A fitted model's guesses

formula & space group & system & theory & result \\
\hline
Be4As2S & P42/nmc & - & ML-r2SCAN+rVV10 & m$_h$* 0.40 m_0 \\
Ca3Ba4S7 & R3 & carriers: holes & ML-HSE06 with spin-orbit coupling where it matters, averaged at 300 K, over all directions & average hole effective mass (HSE06) 1.32 m_0 \\